formula; space group; functional; result
HfGeTe4(010) (Cmc21)/CuScO2(10-10) (P63/mmc) interface; -; ML-r2SCAN+rVV10 with HSE06 band edges; hole barrier from HfGeTe4 into CuScO2 1.17 eV
Y3ZnHf3; I4/mmm, no. 139; ML-r2SCAN meta-GGA; Drude plasma energy ħΩ_p 2.51 eV